Estimates for ideal, clean interfaces

{"formula": "CoSi2(111) on top of Ti(10-10)", "xc": "surrogate r²SCAN+rVV10", "W_sep [J m-2]": 4.47}
{"formula": "CsN3(100) on top of Nd2O3(0001)", "xc": "surrogate r²SCAN+rVV10", "W_sep [J m-2]": 0.67}
{"formula": "I4/mcm W5Si3(100) on I-42m Ag2BaGeS4(001)", "xc": "surrogate r²SCAN+rVV10", "remark": "this method failed a lab check: work of separation", "W_sep [J m-2]": 1.44}
{"formula": "TiN(100) on top of TaRu(110)", "xc": "surrogate r²SCAN+rVV10", "W_sep [J m-2]": 3.09}
{"formula": "P-6m2 WC(10-11) on Pm-3m LaPd3(100)", "xc": "surrogate r²SCAN+rVV10", "W_sep [J m-2]": 3.7}
{"formula": "HfB2(10-11) on top of TiW(110) [bcc (110)]", "xc": "surrogate r²SCAN+rVV10", "W_sep [J m-2]": 4.73}
{"formula": "R-3m SrCN2(01-12) on I-42d ZnGeAs2(110)", "xc": "surrogate r²SCAN+rVV10", "W_sep [J m-2]": 0.83}
{"formula": "ScB2(10-11) on top of BaBiO3(010)", "xc": "surrogate r²SCAN+rVV10", "remark": "this method failed a lab check: work of separation", "W_sep [J m-2]": 3.63}
{"formula": "Si2N2O(110) on top of AgCl(110)", "xc": "surrogate r²SCAN+rVV10", "W_sep [J m-2]": 1.08}
{"formula": "Cu(111)–MoSi2(110) interface", "xc": "surrogate r²SCAN+rVV10", "remark": "this method has passed no lab check, and failed one on pairs that react", "W_sep [J m-2]": 3.29}
{"formula": "Pm-3m Pd3Sn(111) on R-3m Bi3Se4(0001)", "xc": "surrogate r²SCAN+rVV10", "W_sep [J m-2]": 1.07}
{"formula": "NbB2(10-11) on top of TaRu(101)", "xc": "surrogate r²SCAN+rVV10", "W_sep [J m-2]": 4.27}